Neural-network predictions for possibly hypothetical materials (not simulated directly):

When La5PdIn4(111) in P4/mmm, tetragonal is calculated with ML-RPBE, the adsorption energy of CO by RPBE is -1.25 eV. When Mn2CrTe3(001) in Ibam, orthorhombic is calculated with ML-BEEF-vdW, on RPBE's structures, the adsorption energy of O by BEEF-vdW is 1.07 eV.